Machine-learning estimates, not calculations

{"compound": "monoclinic HfO2", "system": "interstitial Be next to interstitial N", "method": "estimated HSE06", "binding energy (positive if they attract) (Be_i(+2) + N_i(+2) → Be_i–N_i(+4)) [eV]": -0.63}
{"compound": "zinc-blende GaP", "space_group": "F-43m", "system": "nearest-neighbour pair of Ca on the Ga sublattice and one Co atom in an interstitial position", "method": "ML-HSE06", "binding energy of the complex formed via Ca_Ga(-1) + Co_i(+1) → Ca_Ga–Co_i(0) [eV]": 0.63}
{"compound": "zinc-blende GaSb", "system": "complex of Mn in place of one Ga atom and a vacancy on the Ga site", "method": "surrogate HSE06", "binding energy (positive if they attract) (Mn_Ga(-1) + v_Ga(-2) → Mn_Ga–v_Ga(-3)) [eV]": -0.07}
{"compound": "diamond (C)", "system": "complex of P at a site normally held by C and interstitial Li at nearest-neighbour separation", "method": "ML-estimated HSE06", "binding energy in the neutral charge state [eV]": 2.61}